Estimates for ideal, clean interfaces

ML-predicted r2SCAN+rVV10 predicts that Gd2BiO2(103) deposited on magnesium silicide (111) (remark: this method failed a lab check: work of separation) has a work of separation of 1.02 J/m^2.
ML-predicted r2SCAN+rVV10 predicts that Y-terminated yttrium diboride (11−21) (aluminium diboride type) with a cobalt(0001) overlayer (remark: this method has passed no lab check, and failed one on pairs that react) has a work of separation of 2.34 J/m^2.
ML-predicted r2SCAN+rVV10 gives TaNi2(112) deposited on copper(111) a work of separation of 3.48 J/m^2.
ML-predicted r2SCAN+rVV10 predicts that lanthanum hafnate (110) deposited on titanium dioxide (101) [I41/amd] has a work of separation of 1.27 J/m^2.
ML-predicted r2SCAN+rVV10 gives nickel ditelluride (0001) deposited on bcc tungsten(111) a work of separation of 2.5 J/m^2.
ML-predicted r2SCAN+rVV10 predicts that V3B2(100) deposited on YZn(110) has a work of separation of 3.43 J/m^2.
ML-predicted r2SCAN+rVV10 gives zirconium silicon sulfide (001) deposited on antimony trisulfide (100) (remark: this method failed a lab check: work of separation) a work of separation of 0.3 J/m^2.
ML-predicted r2SCAN+rVV10 predicts that V3B4(001) deposited on hafnium silicate (110) (remark: this method failed a lab check: work of separation) has a work of separation of 1.81 J/m^2.
ML-predicted r2SCAN+rVV10 predicts that Pm-3m FeCo(110) on I-42d CuGaS2(101) (remark: this method failed a lab check: work of separation) has a work of separation of 2.05 J/m^2.
ML-predicted r2SCAN+rVV10 gives R-3m CdCl2(0001) on Fm-3m PbTe(111) a work of separation of 0.14 J/m^2.
ML-predicted r2SCAN+rVV10 gives Ti3AlN(100) deposited on sodium selenide (111) (remark: this method failed a lab check: work of separation) a work of separation of 0.6 J/m^2.
ML-predicted r2SCAN+rVV10 predicts that Pd3Sn(110) deposited on yttrium tantalate (001) (remark: this method failed a lab check: work of separation) has a work of separation of 1.18 J/m^2.
ML-predicted r2SCAN+rVV10 gives pentatitanium trisilicide (10-10) deposited on triclinic HZO(001) [baddeleyite (001)] (remark: this method failed a lab check: work of separation) a work of separation of 2.62 J/m^2.
ML-predicted r2SCAN+rVV10 gives lithium metasilicate (100) (lithium metasilicate type) with a sodium(110) overlayer (remark: this method failed a lab check: a work of adhesion's change between two substrates) a work of separation of 0.35 J/m^2.
ML-predicted r2SCAN+rVV10 predicts that NdZn(110) deposited on TiGa3(112) has a work of separation of 2.4 J/m^2.
ML-predicted r2SCAN+rVV10 gives lanthanum tantalate (100) deposited on sodium lutetium sulfide (10-14) a work of separation of 1.15 J/m^2.